Output of a DFT surrogate for materials that may not exist:

Within ML-r2SCAN+rVV10, RbGa3P2 in P3, no. 143 is found to have a bulk elastic modulus of 53 GPa.